Hf1 In1 Pt1 Yb1(001) (space group Pnma) by ML-RPBE => ΔE_C (RPBE) 2.39 eV
Cu23 O12(010) (space group P222) by an ML model of the study of adsorption in HSE06+D4 (starting from r2SCAN+rVV10's structures) => adsorption energy E_ads of CO calculated using HSE06 with the D4 dispersion correction -1.13 eV
Fe1 Ni1 Si1(101) (space group Pnma) by an ML model of the study of adsorption in HSE06 (starting from r2SCAN's structures) => adsorption energy E_ads of N at the HSE06 level -0.19 eV
AlIr2 (space group P4/mmm), (110) surface by ML-RPBE => ΔE_O (RPBE) -0.05 eV
Ge2 Mn1 Rh10 V1(010) (space group Cmmm) by ML-r²SCAN => hydrogen adsorption energy calculated with the r²SCAN functional -0.58 eV
Mg2 O3 Sc1(121) (space group Immm) by ML-BEEF-vdW, on RPBE's structures => E_ads(H) from BEEF-vdW -0.69 eV
Pt3Te2 (space group R32), (10-11) surface by an ML model of the study of adsorption in HSE06 (starting from r2SCAN's structures) => CO adsorption energy (HSE06) -1.20 eV
MgFe2O4 (space group I41/amd), (001) surface by ML-RPBE => ΔE_H (RPBE) -0.89 eV
Ca6 Cu1 Sb2(11-20) (space group P3m1) by ML-RPBE => ΔE_N (RPBE) -1.36 eV
Nb5Si6 (space group P63/mcm), (0001) surface by an ML model of the study of adsorption in HSE06 (starting from r2SCAN's structures) => adsorption energy E_ads of S at the HSE06 level -1.99 eV
RuGe (space group P-6m2), (0001) surface by ML-RPBE => ΔE_H (RPBE) -0.40 eV
Ga1 Hf1 Ir2(112) (space group I4/mmm) by an ML model of the study of adsorption in HSE06 (starting from r2SCAN's structures) => adsorption energy E_ads of H at the HSE06 level -0.72 eV
N6 Nb10 Pb1 Ti3(11-22) (space group P-62m) by ML-BEEF-vdW, on RPBE's structures => BEEF-vdW-computed energy of adsorption for CO -2.66 eV
Al1 Na1 Si1(311) (space group F-43m) by ML-RPBE => ΔE_H (RPBE) -0.20 eV
Ba1 F1 Sb1 Te2(001) (space group P-1) by ML-RPBE => ΔE_H (RPBE) 0.79 eV
NaSiBO4 (space group I-4), (100) surface by ML-r²SCAN => oxygen adsorption energy calculated with the r²SCAN functional 2.40 eV
La2C2N (space group I41/amd), (105) surface by ML-RPBE => E_ads of CO (RPBE) -1.16 eV
As2 Bi4 Te3(0001) (space group P-3m1) by an ML model of the study of adsorption in HSE06 (starting from r2SCAN+rVV10's structures) => adsorption energy E_ads of H at the HSE06 level 1.16 eV
Pt8ZnB2 (space group C2/m), (001) surface by ML-RPBE => ΔE_O (RPBE) 1.30 eV
Y3InN (space group Pm-3m), (100) surface by an ML model of the study of adsorption in HSE06+D4 (starting from r2SCAN's structures) => adsorption energy ΔE_O calculated with HSE06+D4 -3.68 eV
As1 Fe2 Te2(0001) (space group P63/mmc) by ML-RPBE => ΔE_Cl (RPBE) 0.84 eV
Fe3 In1(100) (space group Pm-3n) by ML-RPBE => ΔE_C (RPBE) 1.85 eV
As1 Te4 Ti1(130) (space group Cmc21) by ML-RPBE => ΔE_H (RPBE) 0.34 eV
Mo5 Si3(112) (space group I4/mcm) by ML-r²SCAN => oxygen adsorption energy calculated with the r²SCAN functional -1.77 eV